According to ML-r2SCAN+rVV10 with HSE06 band edges, a tantalum tetratelluride (110)/bismuth telluride (0001) stack (remark: this method failed a lab check) has an electron barrier of -0.7 eV.